Learned estimates of DFT results for real and hypothetical materials (not simulated directly).

ML-r2SCAN+rVV10 gives KCaRh$_3$PtBi$_4$ (P4/nmm) a total DOS at the Fermi energy of 0.572 per eV per atom.